ML-HSE06 predicts that CsGaH14C2N10 in #63 has an electronic contribution to the dielectric constant of 2.60.

ML-HSE06 gives KIn(SeO4)2·H2O in #11 an estimated VBM–CBM gap of 5.19 eV.

ML-r²SCAN with HSE06 band edges gives a Mo3Ga contact on GaN(000-1) (remark: this method failed a lab check) an electron barrier height of 1.02 eV.

ML-r²SCAN+rVV10 with HSE06 band edges predicts that Pm-3m Cu3Au(100) on I-42d CaSnSb2(110) (remark: this method failed a lab check) has an electron barrier height of 0.47 eV.

ML-r²SCAN predicts that the (0001) face of Mn3PdF8 in #148 has an E_vac − E_VBM of 6.26 eV.

ML-r²SCAN gives a CrSi contact on Si(001), with Pt segregation a γ_int of 1.26 J/m^2.

ML-r²SCAN+rVV10 predicts that amorphous Zr43Si22Ta18Hf17 oxide (remark: a learned potential made the glass) has a volumetric mass density of 5.88 g/cc.

ML-r²SCAN+rVV10 gives non-crystalline Se0.76S0.17Al0.07 (remark: a learned potential made the glass) an E_form of -0.04 eV per atom.

ML-r²SCAN with HSE06 band edges gives a VNi2Ga contact on AlGaN2(10-10) (remark: this method failed a lab check) an electron barrier height of 1.77 eV.

ML-r²SCAN gives Pt2Ge3 in P-3m1 an ωp of 5.55 eV.

ML-HSE06 on a learned potential's paths gives Al vacancy (V_Al) diffusion in Al14P8Te9 in #4 (ion charge: 3, path: the easiest) an E_mig of 1.24 eV.

ML-r²SCAN+rVV10 gives non-crystalline In0.65Ge0.16Al0.11Zn0.08O1.54 (remark: a learned potential made the glass) a volumetric mass density of 6.08 g/cc.

ML-r²SCAN with HSE06 band edges predicts that Ge on Sb's site in IrSb2 in P21/c (in the growth that favours it most) (remark: further charges may be stable) has a defect formation enthalpy with the Fermi energy at midgap of 0.18 eV.

ML-HSE06 predicts that ScAgO2 in #19 has an electronic contribution to the dielectric constant of 4.87.

ML-PBEsol predicts that FeCoBi3 in #167 has an estimated VBM–CBM gap of 0.00 eV.

ML-PBEsol gives the (010) surface of La8Zn2Ag6BiAu6 in C2/m a work function φ of 3.52 eV.

ML-r²SCAN predicts that the S impurity in Al at T = 800 K has a ΔG_seg (bulk → GB) of -1.03 eV.

ML-r²SCAN predicts that the (103) surface of Mg3Pd2Zn9 in Immm has a work function φ of 4.11 eV.

ML-r²SCAN predicts that C16H15NO2 in P-1 has an electronic contribution to the dielectric constant of 3.00.

ML-r²SCAN and r²SCAN+rVV10 gives RbGaSe2 in #127 an electronic contribution to the dielectric constant of 4.70.

ML-r²SCAN predicts that Cs4Mg2PbSn in #139 has a formation enthalpy of -0.23 eV per atom.

ML-r²SCAN gives V6Ge5Mn in P-6m2 an ωp of 1.88 eV.

ML-HSE06 predicts that Y2Bi in #129 has an estimated VBM–CBM gap of 0.00 eV.

ML-r²SCAN+rVV10 gives SiCl2 in #62 an estimated VBM–CBM gap of 1.94 eV.